Machine-learning estimates, not calculations

| Formula | Symmetry | Case | Functional | Remark | Result |
|---|---|---|---|---|---|
| cubic diamond (carbon) | - | Si_{C}–C_{i} | ML-predicted DFT-HSE06 | shallow levels aren't counted | (+/0) donor level above the valence band 1.18 eV |
| alpha-quartz silicon dioxide | No. 154 | As_{Si}–Na_{i} | ML-estimated DFT-HSE06 | shallow levels aren't counted | (0/2-) transition level above the valence band 7.19 eV |
| zinc-blende AlAs | F-43m | vacancy of Al next to interstitial Fe | ML-predicted DFT-HSE06 | shallow levels aren't counted | (+/0) donor level above the valence band 0.36 eV |
| ordered Hf0.5Zr0.5O2 | No. 7 | Mn_{Hf}–V_{Hf}, ordered mixed crystal | ML-predicted DFT-HSE06 | shallow levels aren't counted | (0/-) acceptor level above the valence band 1.53 eV |
| m-hafnium dioxide | - | Mg_{Hf}–Re_{Hf} | surrogate DFT-HSE06 | shallow levels aren't counted | (3+/+) transition level above the valence band 0.62 eV |
| diamond cubic elemental silicon | - | P_{Si}–Na_{i} | ML-estimated DFT-HSE06 | shallow levels aren't counted | (2+/0) transition level above the valence band 0.84 eV |
| zinc-blende GaAs | F-43m | F on As's site next to N on As's site | estimated DFT-HSE06 | shallow levels aren't counted | (+/0) donor level above the valence band 0.67 eV |
| rutile GeO2 | P42/mnm | Cl on O's site next to interstitial N | surrogate DFT-HSE06 | shallow levels aren't counted | (3+/2+) triple donor level above the valence band 0.48 eV |
| zircon-type hafnium orthosilicate | - | S_{O}–F_{i} | ML-DFT-HSE06 | shallow levels aren't counted | (+/-) transition level above the valence band 2.72 eV |
| wurtzite AlN | P63mc | B on Al's site next to Sn on Al's site | ML-estimated DFT-HSE06 | shallow levels aren't counted | (+/-) transition level above the valence band 4.27 eV |
| wurtzite zinc(II) oxide | No. 186 | Cu_{Zn}–Te_{O} | ML-estimated DFT-HSE06 | shallow levels aren't counted | (2+/+) double donor level above the valence band 0.32 eV |
| beta-Si3N4 | P63/m | La on Si's site next to Sn on Si's site | surrogate DFT-HSE06 | shallow levels aren't counted | (-/2-) double acceptor level above the valence band 5.4 eV |
| c-indium sesquioxide | - | Be_{In}–Ca_{In} | estimated DFT-HSE06 | shallow levels aren't counted | (+/0) donor level above the valence band 0.75 eV |
| beta-gallia | - | I_{O}–Ta_{Ga} | ML-predicted DFT-HSE06 | shallow levels aren't counted | (5+/3+) transition level above the valence band 0.26 eV |
| sinoite (disilicon dinitride oxide) | - | I_{O}–Ta_{Si} | ML-estimated DFT-HSE06 | shallow levels aren't counted | (0/-) acceptor level above the valence band 5.42 eV |
| ceria (cerium(IV) oxide) | - | I_{O}–Lu_{Ce} | ML-estimated DFT-HSE06 | shallow levels aren't counted | (6+/4+) transition level above the valence band 0.23 eV |
| monoclinic ZrO2 | P21/c | In on Zr's site next to Y on Zr's site | ML-DFT-HSE06 | shallow levels aren't counted | (0/2-) transition level above the valence band 1.17 eV |
| wurtzite GaN | P63mc | Si on Ga's site next to interstitial Be | estimated DFT-HSE06 | shallow levels aren't counted | (3+/+) transition level above the valence band 2.81 eV |
| diamond-cubic germanium | - | C_{i}–Fe_{i} | ML-predicted DFT-HSE06 | shallow levels aren't counted | (0/-) acceptor level above the valence band 0.7 eV |
| 2H-tungsten(IV) selenide | - | Zn_{W}–V_{W} | ML-estimated DFT-HSE06 | shallow levels aren't counted | (-/2-) double acceptor level above the valence band 0.77 eV |
| sapphire (aluminium oxide) | - | Fe_{Al}–Ta_{Al} | surrogate DFT-HSE06 | shallow levels aren't counted | (3-/4-) transition level above the valence band 7.97 eV |
| A-lanthanum(III) oxide | - | C_{La}–Ni_{i} | ML-estimated DFT-HSE06 | shallow levels aren't counted | (4-/5-) transition level above the valence band 4.37 eV |
| cubic scandium(III) oxide | No. 206 | Mo_{Sc}–V_{Sc} | surrogate DFT-HSE06 | shallow levels aren't counted | (3+/0) transition level above the valence band 1 eV |
| CuAu-I ordered In0.5Ga0.5As | - | Mo_{In}–Li_{i}, ordered mixed crystal | surrogate DFT-HSE06 | shallow levels aren't counted | (2+/+) double donor level above the valence band 0.23 eV |
| zinc-blende SiGe | F-43m | Sn on Ge's site next to Y on Si's site, an ordered alloy | surrogate DFT-HSE06 | shallow levels aren't counted | (+/0) donor level above the valence band 0.13 eV |
| magnesia | No. 225 | F_{O}–In_{Mg} | ML-estimated DFT-HSE06 | shallow levels aren't counted | (+/0) donor level above the valence band 5.73 eV |
| C-type yttrium(III) oxide | - | F_{O}–I_{O} | estimated DFT-HSE06 | shallow levels aren't counted | (4+/3+) transition level above the valence band 0.25 eV |
| wurtzite BeO | P63mc | C on O's site next to Y on Be's site | surrogate DFT-HSE06 | shallow levels aren't counted | (4+/3+) transition level above the valence band 0.86 eV |
| zircon (ZrSiO4) | - | Be_{Si}–N_{i} | ML-DFT-HSE06 | shallow levels aren't counted | (3+/+) transition level above the valence band 0.79 eV |
| zinc-blende ZnSe | - | Y_{Zn}–Zr_{Zn} | ML-DFT-HSE06 | shallow levels aren't counted | (2+/+) double donor level above the valence band 1.51 eV |
| cubic boron monoarsenide | - | Cl_{As}–N_{i} | estimated DFT-HSE06 | shallow levels aren't counted | (+/0) donor level above the valence band 1.2 eV |
| rutile stannic oxide | No. 136 | Li_{Sn}–V_{O} | surrogate DFT-HSE06 | shallow levels aren't counted | (2+/+) double donor level above the valence band 0.27 eV |